Estimated by a model fitted to DFT

Ca on Si's site next to Ti on Si's site in beta-Si3N4 (P63/m) was studied in ML-HSE06 hybrid DFT, where its E_bind (E_F = E_v + E_g/2, isolated defects minus complex) equals 0.29 eV.
Within ML-HSE06 hybrid DFT, interstitial Na next to interstitial O in α-Al2O3 (R-3c) is found to have an E_bind ((Na_i-O_i)^•• from Na_i^• + O_i^•, isolated defects minus complex) of -0.14 eV.
Within ML-estimated HSE06 hybrid DFT, a complex of a cadmium dopant on an indium site and a chromium interstitial defect in indium phosphide is found to have an E_bind (neutral pair from neutral constituents, isolated defects minus complex) of 1.63 eV.
A complex of a phosphorus dopant on an oxygen site and a tantalum dopant on a hafnium site in ferroelectric orthorhombic hafnium oxide was studied in surrogate HSE06 hybrid DFT, where its E_bind (neutral pair from neutral constituents, isolated defects minus complex) equals 2.96 eV.
Within ML-estimated HSE06 hybrid DFT, a complex of an arsenic dopant on an oxygen site and a fluorine dopant on an oxygen site in α-quartz silica (No. 154) is found to have an E_bind (E_F = E_v + E_g/2, isolated defects minus complex) of 2.62 eV.
Within surrogate HSE06 hybrid DFT, a complex of a calcium dopant on a molybdenum site and a scandium dopant on a molybdenum site in 2H-molybdenum disulfide is found to have an E_bind (neutral pair from neutral constituents, isolated defects minus complex) of 0.94 eV.
Within surrogate HSE06 hybrid DFT, a complex of a beryllium dopant on a zirconium site and a chlorine dopant on an oxygen site in monoclinic zirconia (No. 14) is found to have an E_bind (neutral pair from neutral constituents, isolated defects minus complex) of 5.44 eV.
A complex of a boron dopant on an aluminum site and a cobalt interstitial defect in aluminum nitride was studied in estimated HSE06 hybrid DFT, where its E_bind ((B_Al-Co_i)^× from B_Al^× + Co_i^×, isolated defects minus complex) equals 0.98 eV.